Estimates, from a fitted model

For each compound: ML-estimated band gap [electron volts]; ML-estimated thermal conductivity [W m⁻¹ K⁻¹]; ML-estimated Young modulus [gigapascals]; ML-estimated volume per atom [Å³]
FeGa2.9Al0.1 is 0.41 3.44 174 16.04
BaGeMnS4 is 2.9 1.39 46.9 25.4
CaLaAgTe3 is 1.6 0.92 50.0 30.8
AlCd2AgSe4 is 1.9 0.97 46.4 25.9
Tb4Hf(SO)4 is 2.2 1.88 147 17.23
CsSc(TeO3)2 is 3.9 1.23 53 18.07
Se0.97S0.03 is 1.9 1.16 24.4 27.7
NiN3 is 2.1 15.2 136 10.43
Cu3N0.85Al0.15O0.396 is 1.8 2.75 81 12.49
NaMg0.2Ni0.8F3 is 5.3 2.84 89 11.58
Mg0.55Fe0.45O is 2.9 8.3 209 9.73
Br9Cl6Cs5In2Sn2 is 2.6 0.319 20.5 35.5
V2Se4Mo is 0.41 2.72 112 18.35
SiAg2S3 is 2.8 0.274 43.1 21.0
SrGaH5 is 4.2 2.04 46.3 12.17
Cs2AgBr2Cl is 3.8 0.281 16.8 36.7
K2Hg3Te4 is 1.5 0.384 24.8 34.1
Na2ZrZnS4 is 2.5 1.27 62 20.7
Mg0.23Mn0.77SiN2 is 3.7 8.7 234 10.92
MgGa2Se3.6S0.4 is 2.9 1.90 53 24.5
Al0.93Mn0.07N is 5.0 26.7 294 10.66
Al(GaS)3 is 2.1 1.65 66 21.1
Nd2O4Pd is 1.2 3.84 171 14.13
Al2NiS4 is 1.5 4.49 76 18.37
CsPbI1.7Br1.3 is 2.1 0.248 18.0 42.7
TlSbP2S6 is 2.3 0.81 27.5 24.4
NaSiAgHgS4 (I-4) is 2.3 0.443 37.9 22.7
K2Ga2S5 is 3.0 1.56 32.9 25.4
Al4Si3 is 1.0 8.2 111 19.13
K0.05Cs0.95Ag2BiS3 is 1.6 0.253 30.7 26.6
SnI3.8Cl0.2 is 2.3 0.414 12.2 45.3
Ta2GeO7 is 4.1 3.48 203 12.57